Rough figures, taken from calculations and perturbed at random.

Q: What is the approximate hybrid DFT (HSE06) pair binding energy (neutral pair from neutral constituents, energy cost of separating the pair) for a substitutional Ga dopant paired with a substitutional Sn dopant in Ge? A: 0.1 eV.
Using approximate hybrid DFT (HSE06), we find that the pair binding energy (neutral pair from neutral constituents, energy cost of separating the pair) for a Lu-for-Hf substitution paired with a Sc-for-Hf substitution in m-HfO₂ is 0.84 eV.
Modelling a substitutional P dopant paired with a native C interstitial in C (Fd3̄m, No. 227) (remark: P_C–C_i(0) is lower with its parts further apart) with approximate hybrid DFT (HSE06), one finds that the pair binding energy (neutral pair from neutral constituents, energy cost of separating the pair) is 3.62 eV.
Going by approximate hybrid DFT (HSE06), the pair binding energy (neutral pair from neutral constituents, energy cost of separating the pair) for a Cl-for-O substitution paired with a H interstitial defect in Cu₂O (Pn3̄m, No. 224) should be 1.94 eV.
This section concerns a Si-for-B substitution paired with a H interstitial defect in cubic BAs (F4̄3m, No. 216), whose pair binding energy (neutral pair from neutral constituents, energy cost of separating the pair) in approximate hybrid DFT (HSE06) is about 2.13 eV.
For a Mg-for-In substitution paired with a Ti-for-In substitution in cubic In₂O₃, we find the approximate hybrid DFT (HSE06) pair binding energy (neutral pair from neutral constituents, energy cost of separating the pair) to be 2.11 eV.
Approximate hybrid DFT (HSE06) pair binding energy (neutral pair from neutral constituents, energy cost of separating the pair) for Sc on Hf's site next to Zr on Hf's site in HfO2 (Pca21): about 0.55 eV.
System: C on O's site next to Si on Al's site in alpha-Al2O3 (R-3c); functional: approximate hybrid DFT (HSE06); pair binding energy (neutral pair from neutral constituents, energy cost of separating the pair): 5.5 eV.
The entry for a N-for-O substitution paired with a H interstitial defect in anatase (TiO₂) records the approximate hybrid DFT (HSE06) pair binding energy (neutral pair from neutral constituents, energy cost of separating the pair) as about 2.52 eV.
Note on a P-for-Si substitution paired with an O interstitial defect in zinc blende Si₀.₅Ge₀.₅ (F4̄3m, No. 216, an ordered alloy) (remark: P_Si–O_i(+1) can rearrange into a lower defect; P_Si(+1) can rearrange into a lower defect): pair binding energy (neutral pair from neutral constituents, energy cost of separating the pair) with approximate hybrid DFT (HSE06) is about 0.08 eV.
When C on S's site next to Se on S's site in 2H-MoS2 (P63/mmc) is treated with approximate hybrid DFT (HSE06), the pair binding energy (neutral pair from neutral constituents, energy cost of separating the pair) is 0.42 eV.
Turning to a Be-for-Ga substitution paired with a Mn-for-Ga substitution in GaN, the approximate hybrid DFT (HSE06) pair binding energy (neutral pair from neutral constituents, energy cost of separating the pair) amounts to 1.0 eV.
